Crystal  Space group  Method  Static dielectric constant
VO5As  P4/n  ML-r2SCAN meta-GGA  13
InBH2Pb3I2O6  C2/m  ML-r²SCANh  19
Mn3S18I2F4  C2/m  ML-r²SCAN and r²SCAN+rVV10  7
CrAlCuO4  C2/c  ML-r²SCAN+U and HSE06  12
Zr3Nd4O12  P-1  ML-r2SCAN meta-GGA  19
Al2Os  I4/mmm  ML-r2SCAN meta-GGA  31
ordered BaSnSb0.5P1.5  Amm2  ML-r²SCAN and r²SCAN+rVV10  18
V2SrBaO7  P2_1/c  ML-r2SCAN meta-GGA  10
Co2V3LiO11  Cmcm  ML-r²SCAN, with HSE06's ε∞  9
Ni3In2MnO7  Cmcm  ML-r2SCAN meta-GGA  14
Mg2Li3SbO6  P3_112  ML-r2SCAN meta-GGA  12
SnCuMnY4BaO10  P-1  ML-r²SCAN+U and r²SCAN+U+rVV10  19